Estimates, from a fitted model

Table. ML-estimated elastic constant C13 [gigapascals].
AgAlO1.6S0.4 is 79
K2Na2Zn6Ge3O14 is 50
Ni1.2Ge2.8 is 73
TbGeGaO5 is 89
HfMnO4 is 139
Nb2Br is 41.9
Sc2S2.92Cr0.08O12 is 28.8
Zn2Pd is 91